rhombohedral ThPF [R-3m]
functional: ML-DFT-HSE06
high-frequency relative permittivity: 8

MgSc2O4 [Cmcm]
functional: ML-DFT-r2SCAN
ε∞ (r2SCAN): 4.2